ML-r2SCAN+rVV10 gives a NaCl-type LiI(100)/cubic TaC(100) stack (remark: this method failed a lab check) a W_sep of 0.5 J/m².
ML-r2SCAN+rVV10 predicts that a monoclinic NiWO4(010)/tetragonal CuInS2(110) stack (remark: this method failed a lab check) has a W_sep of 0.7 J/m².
ML-r2SCAN+rVV10 gives a cubic TiRu(111)/cubic CoGa(110) stack (remark: this method failed a lab check) a W_sep of 4.0 J/m².
ML-r2SCAN+rVV10 gives a post-perovskite CaPtO3(110)/monoclinic Ba2ZnO3(001) stack (remark: this method failed a lab check) a W_sep of 2.0 J/m².
ML-r2SCAN+rVV10 predicts that a hexagonal MoTe2(0001)/rhombohedral B13C2(01-12) stack (remark: this method failed a lab check) has a W_sep of 0.9 J/m².
ML-r2SCAN+rVV10 gives Pnnm CuSe2(010) on Pnma La2TiO5(001) (remark: this method failed a lab check) a W_sep of 0.5 J/m².
ML-r2SCAN+rVV10 predicts that an orthorhombic perovskite GdGaO3(100)/rhombohedral KLaO2(10-14) stack (remark: this method failed a lab check) has a W_sep of 1.0 J/m².
ML-r2SCAN+rVV10 gives a cuprite Cu2O(110)/tetragonal GeO2(100) stack, coincidence cell 2 (remark: this method failed a lab check) a W_sep of 0.9 J/m².
ML-r2SCAN+rVV10 gives a hexagonal Zr5Ge3(0001)/hexagonal AlN(10-10) stack (remark: this method failed a lab check) a W_sep of 2.5 J/m².
ML-r2SCAN+rVV10 predicts that a rhombohedral InSe(0001)/cubic Si(100) stack, coincidence cell 3 (remark: this method failed a lab check) has a W_sep of 0.6 J/m².
ML-r2SCAN+rVV10 predicts that a rhombohedral RbHoS2(10-14)/monoclinic ZrS3(001) stack (remark: this method failed a lab check) has a W_sep of 0.3 J/m².
ML-r2SCAN+rVV10 predicts that I41md TaP(001) on I4/mcm KInTe2(100) (remark: this method failed a lab check) has a W_sep of 2.2 J/m².